These calculated values have been blurred a little, so none is exact.

Estimated E_bind for Fermi level in the middle of the gap (energy released on pairing) for Ga-site Ge next to Ga-site Zn in monoclinic gallia (approximate HSE06 hybrid DFT): about 0.62 eV.
System: Zr-site La next to Zr-site Sc in monoclinic zirconium oxide (P2₁/c); functional: approximate HSE06 hybrid DFT; E_bind for Fermi level at the conduction band minimum (energy released on pairing): -0.6 eV.
For B on Si's site next to interstitial H in alpha-quartz SiO2 (P3221), we find the approximate PBE0 E_bind for B_Si⁰ + Hᵢ⁺ -> (B_Si-Hᵢ)⁺ (energy released on pairing) to be about 0.38 eV.
The value we adopt for the approximate r2SCAN meta-GGA E_bind for Be_Si²⁻ + Ti_Si⁰ -> (Be_Si-Ti_Si)²⁻ (energy released on pairing) of Si-site Be next to Si-site Ti in 4H-carborundum is 0.19 eV.
Approximate HSE06 hybrid DFT predicts the E_bind for Fermi level at the valence band maximum (energy released on pairing) for Ge on Si's site next to S on Si's site in diamond cubic Si (Fd-3m) to be 0.34 eV.
The approximate HSE06 hybrid DFT E_bind for Na_Ca⁰ + Y_Ca⁺ -> (Na_Ca-Y_Ca)⁺ (energy released on pairing) for Ca-site Na next to Ca-site Y in alpha-calcium difluoride is 0.3 eV.
The approximate HSE06 hybrid DFT data give the E_bind for Fermi level at the conduction band minimum (energy released on pairing) for Al-site Ge next to Al-site Ge in alpha-aluminium oxide (remark: some electrons of Ge_Al–Ge_Al(-4) may be the host's own; some electrons of Ge_Al(-3) may be the host's own) as about -1.20 eV.
[approximate r2SCAN meta-GGA] The E_bind for Li_Ga⁺ + Zr_Ga⁺ -> (Li_Ga-Zr_Ga)²⁺ (energy released on pairing) for Ga-site Li next to Ga-site Zr in monoclinic gallia is -0.29 eV.
Turning to Na on Ca's site next to a vacancy of Ca in CaF2 (Fm-3m) (remark: the host may rearrange around Na_Ca–v_Ca(0); the host may rearrange around v_Ca(0)), the approximate r2SCAN meta-GGA E_bind for Na_Ca⁰ + V_Ca⁰ -> (Na_Ca-V_Ca)⁰ (energy released on pairing) amounts to about 0.79 eV.
In the case of Ga-site Al next to O-site F in monoclinic gallia, the E_bind for Al_Ga⁰ + F_O⁺ -> (Al_Ga-F_O)⁺ (energy released on pairing) from approximate r2SCAN meta-GGA is about 0.0 eV.
